Estimates for ideal, clean interfaces

Crystal, Theory, Remark, Interfacial work of separation [J m-2]
orthorhombic Ba2ZnSb2(010)/cubic SrO(100) interface, ML-predicted r²SCAN+rVV10, -, 0.55
tetragonal HfSiS(001)/orthorhombic IrSi(011) interface, ML-predicted r²SCAN+rVV10, -, 0.95
cubic SrSe(100)/tetragonal K2PdCl4(001) interface, ML-predicted r²SCAN+rVV10, -, 0.25
Fd-3m ZrW2(111) on Fd-3m ScNi2(111), ML-predicted r²SCAN+rVV10, -, 5.23
fcc Au(111)/C40 TaGe2(10-10) interface, ML-predicted r²SCAN+rVV10, -, 2.49
hexagonal Be(10-10)/orthorhombic Hf3AlN(001) interface, ML-predicted r²SCAN+rVV10, -, 3.29
cubic Nb3Sn(100)/tetragonal CaHCl(001) interface, ML-predicted r²SCAN+rVV10, this method failed a lab check: work of separation, 0.47
cubic V3Sn(100)/tetragonal VNi3(001) interface, ML-predicted r²SCAN+rVV10, -, 4.68
cubic Pd13Te3(100)/rock-salt NaI(100) interface, ML-predicted r²SCAN+rVV10, this method failed a lab check: work of separation, 0.73
Pm-3m ThRh3(100) on I-43d Cu15Si4(100), ML-predicted r²SCAN+rVV10, -, 4.41
hexagonal Nb3Te4(10-10)/cubic Si(100) interface, ML-predicted r²SCAN+rVV10, this method failed a lab check: work of separation, 1.19
cubic ScPt3(111)/ε-GaSe(0001) interface, ML-predicted r²SCAN+rVV10, this method failed a lab check: work of separation, 0.96
tetragonal YPO4(100)/half-Heusler YNiSb(110) interface, ML-predicted r²SCAN+rVV10, -, 1.57
Sb(0001) on Y2Si2O7(110) (thortveitite structure), ML-predicted r²SCAN+rVV10, this method failed a lab check: a work of adhesion's change between two substrates, 0.32
cubic TiC(100)/cubic Pd3Sn(110) interface, ML-predicted r²SCAN+rVV10, -, 2.38
monoclinic TaAs2(20-1)/hexagonal Tc(10-11) interface, ML-predicted r²SCAN+rVV10, -, 3.68
Fm-3m SrO(100) on R-3c LaAlO3(10-14), ML-predicted r²SCAN+rVV10, -, 0.92
P-3m1 Ag2F(01-11) on R-3m RbYS2(10-14), ML-predicted r²SCAN+rVV10, this method failed a lab check: work of separation, 0.87
γ-Bi2MoO6(100)/tetragonal LaCuOS(001) interface, ML-predicted r²SCAN+rVV10, -, 0.85
cubic SrTl(100)/hexagonal NbSi2(10-10) interface, ML-predicted r²SCAN+rVV10, -, 2.11
aragonite-type NdBO3(101)/tetragonal AgTaF6(001) interface, ML-predicted r²SCAN+rVV10, -, 1.02
fluorite-type NiSi2(111)/hexagonal WC(10-10) interface, ML-predicted r²SCAN+rVV10, -, 2.84
Re(0001) on a Ti2N(101) (anti-rutile structure) substrate, ML-predicted r²SCAN+rVV10, "this method has passed no lab check, and failed one on pairs that react", 3.87
C15 YNi2(110)/fcc Au(111) interface, ML-predicted r²SCAN+rVV10, -, 3.27